Compound, Space group, Functional, Bulk modulus [GPa]
Ti3MnNbFe4Si8, C222, ML-r²SCAN, 180
La2PCl2, #164, ML-r²SCAN, 24.8
Cs7SbTe2, #31, ML-r2SCAN+rVV10, 11.5
TiVB4, P6/mmm, ML-r²SCAN, 273
AgBi2IrO6, R3, ML-r²SCAN, 84
Zr6As2P4C9O3, P3m1, ML-r²SCAN, 122
Ba3In9Hg2Pd4Au3, I4mm, ML-r²SCAN, 65
Te3TiO8, #215, ML-r²SCAN, 48.9